Estimated by a model fitted to DFT

estimated r2SCAN run on SnO2, mobile interstitial S in charge state 0, rutile finished: migration barrier = 0.68 eV
ML-estimated r2SCAN run on germanium, diffusing K interstitials, q = +1 finished: migration enthalpy = 1.32 eV
ML-predicted r2SCAN run on SiC (F-43m), interstitial Ti in charge state +2, 3C finished: long-range migration barrier = 2.63 eV
ML-r2SCAN run on BAs (F-43m), interstitial Pd diffusion, zinc-blende, charge 0 finished: migration enthalpy = 1.04 eV
ML-predicted r2SCAN run on GeO2 (P42/mnm), N_int^-3, rutile finished: diffusion barrier = 1.74 eV
ML-predicted r2SCAN run on rhombohedral YOF, Ru atom at an interstitial site in charge state 0 finished: rate-limiting migration barrier = 1.77 eV
estimated r2SCAN run on HfSiO4, S interstitial, q = 0, zircon-type finished: hopping barrier for long-range diffusion = 0.55 eV
ML-estimated r2SCAN run on ZrO2 (P21/c), vacancy-mediated Sb_Zr (V_Zr partner) carrying total charge -3, monoclinic finished: migration barrier = 2.71 eV